Estimates, from a fitted model

# ML-estimated Debye temperature θ_D [K]; ML-estimated formation enthalpy [eV/atom]; ML-estimated mean atomic volume [Å³]; ML-estimated bulk modulus B [GPa]; ML-estimated thermal conductivity [W/(m K)]
La0.9Ce0.1 | 136 -0.05 37 26.5 8
LuAsRuO | 310 -1.91 15.6 144 7.3
Sn0.94Si0.06 | 203 -0.01 29 49.8 29
CeNiSi | 265 -0.76 19.3 91 4.4
Co0.93Te1.8S0.2 | 275 -0.28 21 83 6.9
ZrAu2Al | 165 -0.65 17.4 147 20
Nb4.6746V0.0954Te4 | 253 -0.45 22 82 3.5
LuNbTi | 222 -0.04 21 86 15
Rb2SiAs2 | 167 -0.54 32 19.9 1.4
Ta1.85Mo2.15 | 338 -0.19 16.6 231 110
IrCu2Bi2 | 169 0.01 19.5 82 12
YbScGa6 | 269 -0.52 18.0 77 38
Mo0.83W0.17C (P-6m2) | 759 -0.23 10.3 370 90
Ba0.23Sr0.77Pb3 | 133 -0.43 32 36.4 14
Mn2.6068V0.0532Rh5B2 | 358 -0.42 12.2 214 14
SrNiGe3 | 321 -0.48 19.1 77 29
ZrNi2Pt | 374 -0.72 14.0 199 15
Mn2SnSb | 241 -0.15 20 49.8 6.9
Ca0.01Sr0.99Ru2As2 (I4/mmm) | 266 -0.69 19.4 68 16
Li2Fe3As3 | 301 -0.41 14.9 63 4.2
YCr6Sn6 (P6/mmm) | 344 -0.13 18.4 85 3.0
Zn2Sb2S7 | 226 -0.42 23 25.5 1.3
La2SrO4 | 364 -3.52 16.7 91 1.9
YbGa2Ni5 | 314 -0.46 13.1 149 19
RbZrAgTe3 | 145 -0.91 32 26.6 0.53
KBi | 127 -0.44 39 16.6 4.2
Ca2Cu6N5 | 338 -0.12 12.4 102 10
NaAs7 | 201 -0.08 25 24.6 1.8
MnAlCoNiS | 371 -0.58 13.2 121 5.0
N3Cl4Sb4 | 195 -0.39 23 26.0 1.6
KAgTiTe3 (Pnma) | 150 -0.75 29 27.2 0.45
Nb0.99Rh0.01 | 269 -0.04 18.1 174 43